Rough figures, taken from calculations and perturbed at random

α-quartz germania, Na hopping between interstitial positions, q=+1 by approximate DFT-HSE06 (remark: 1 of the search's elastic bands or relaxations gave no result, which could hide a lower path) -> migration barrier height along [0 0 1] 0.45 eV
monoclinic HfO2 (P21/c), vacancy of O next to a vacancy of O by approximate DFT-HSE06 -> E$_{b}$ for Fermi level at the host's own trapped hole's level (positive means attraction) -0.43 eV
gallium arsenide (GaAs), N–As complex (NAs–AsGa) by approximate DFT-HSE06 -> E$_{b}$ for Fermi energy at mid-gap (positive means attraction) 0.7 eV
BAs (F-43m), Si migration by the vacancy mechanism, zinc-blende, on B's site, paired with a vacancy of B, charge -2 by approximate DFT-r2SCAN -> three-dimensional migration energy 3.93 eV
4H-silicon carbide, Ar hopping between interstitial positions, q=0 by approximate DFT-HSE06 (remark: At the highest saddle the closed shell isn't the lowest electronic state) -> E$_{m}$ in the (0 0 1) plane 2.2 eV
HfZrO4 (Pc), Al on Zr's site next to Sc on Hf's site, an ordered alloy by approximate DFT-HSE06 (remark: Al_Zr–Sc_Hf(+2) can rearrange into a lower defect; the host may rearrange around Al_Zr–Sc_Hf(+2); the host may rearrange around Al_Zr–Sc_Hf(0); Al_Zr–Sc_Hf can rearrange into a lower defect) -> (2+/0) defect level above the top of the valence band -0.18 eV
theta-aluminum oxide, vacancy–Si complex (VO–SiAl) by approximate DFT-HSE06 -> (+/0) defect level below the bottom of the conduction band 1.32 eV
α-quartz silica (P3$_{2}$21), N–Ge complex (NO–GeSi) by approximate DFT-HSE06 -> E$_{b}$ for (Ge$_{Si}$-N$_{O}$)$^{•}$ formed from Ge$_{Si}^{×}$ + N$_{O}^{•}$ (positive means attraction) 0.07 eV